These calculated values have been blurred a little, so none is exact

compound, space group, case, method, remark, result
sapphire (aluminum oxide), -, N–Zn complex (NO–ZnAl), approximate HSE06, -, transition level above valence band (0/-1) 1.96 eV
ordered Hf₀.₅Zr₀.₅O₂, Pc, "C–Y complex (CO–YZr), ordered mixed crystal", approximate HSE06, the host may rearrange around C_O–Y_Zr(+3), transition level above valence band (+3/+2) 2.48 eV
m-hafnia, -, Sc–Sn complex (ScHf–SnHf), approximate HSE06, -, transition level above valence band (0/-1) 0.09 eV
aluminum nitride (AlN), -, Ge–vacancy complex (GeAl–VN), approximate HSE06, Ge_Al–v_N(-4) may not be converged; a lower state of Ge_Al–v_N(-3) may be missing, transition level above valence band (-3/-4) 5.49 eV
gallium nitride (GaN), -, B–F complex (B(Ga)–Fᵢ), approximate HSE06, B_Ga–F_i can rearrange into a lower defect, transition level above valence band (0/-1) 2.07 eV
β-gallium(III) oxide, -, C–Zr complex (CO–ZrGa), approximate HSE06, C_O–Zr_Ga(+4) has rearranged away from the named sites; C_O–Zr_Ga(+4) may not be converged, transition level above valence band (+4/+1) 2.02 eV
tetragonal STO, -, Al–Mg complex (AlTi–MgTi), approximate HSE06, "sensitive to the host's soft mode; the perfect host can distort, which the reference lacks; the host may rearrange around Al_Ti–Mg_Ti(0)", transition level above valence band (0/-1) 0.53 eV
4H-SiC, P63mc, B on Si's site next to a vacancy of Si, approximate HSE06, B_Si–v_Si can rearrange into a lower defect, transition level above valence band (-1/-2) 1.83 eV
silicon (Si), -, Ni in an interstitial position (Niᵢ), approximate HSE06, at or just beyond a band edge in HSE06, transition level above valence band (+1/0) 0.17 eV